compound & symmetry & system & method & remark & result \\
\hline
cobalt arsenide sulfide & Pmn21 & H_i & ML-r2SCAN with HSE06 band edges & further charges may be stable & (0/+) donor level below the conduction band 0.11 eV \\
BiYSe3 & R3m & - & ML-r2SCAN+rVV10 and r2SCAN & - & highest thickness-shear piezoelectric coupling K² 5.8 % \\
Sc4Ni2Sn5 & P2/m & - & ML-r2SCAN & - & dip reflectance 50.2 % \\
η-aluminium trifluoride & - & - & ML-r2SCAN & - & refractive index anisotropy (Δn) 0.000 \\